tetragonal Li2CaNpF8 (space group #102) by ML-r²SCAN (remark: without LO-TO splitting) -> highest zone-center phonon 546 cm⁻¹